Machine-learning estimates, not calculations

We ran estimated HSE on Sc on Al's site next to interstitial Mn in θ-Al2O3 in C2/m (remark: shallow levels aren't counted) and found that its (3+/2+) defect level above the top of the valence band is 1.1 eV. We ran ML-predicted HSE on Cl on Si's site next to Cu on Si's site in 4H-SiC in P63mc (remark: shallow levels aren't counted) and found that its (0/1-) defect level above the top of the valence band is 1.87 eV. When In on Hf's site next to interstitial Be in monoclinic HfO2 in P21/c is calculated with surrogate HSE (remark: shallow levels aren't counted), the (2-/3-) defect level above the top of the valence band is 5.63 eV. When Mg on Al's site next to interstitial Mn in wurtzite AlN in P63mc is calculated with ML-estimated HSE (remark: shallow levels aren't counted), the (0/1-) defect level above the top of the valence band is 3.89 eV.